# Learned estimates of DFT results for known or invented materials (not simulated directly)

Formula; Symmetry; Case; Functional; Ionization potential [eV]
HgS8; C2; (010) surface, from the bulk band edges; ML-HSE06; 6.07
MgCuO2; I-42d; (102) surface, from the bulk band edges; ML-r²SCAN; 5.03
K3Ba2U2PS10; P21; (100) surface, from the bulk band edges; ML-r²SCAN; 3.85
Sc2S3 (discandium trisulfide); Fddd; (103) surface, from the bulk band edges; ML-HSE06; 6.20
CdP2 (cadmium diphosphide); P-62m; (11-20) surface, from the bulk band edges; ML-r²SCAN; 4.66
BaBi2F8; C2/m; (001) surface, from the bulk band edges; ML-r²SCAN; 6.77
SrNb2O4; Pmmn; (102) surface, from the bulk band edges; ML-r²SCAN; 3.41
Li3Y2ScSe6; C2/m; (100) surface, from the bulk band edges; ML-r2SCAN+rVV10; 5.38